| Crystal | Functional | Valence offset (film less substrate) [eV] |
|---|---|---|
| P63/mmc MoS2(0001) on P63/mmc Li3As(0001) | ML-r²SCAN+rVV10 with HSE06 band edges | -0.91 |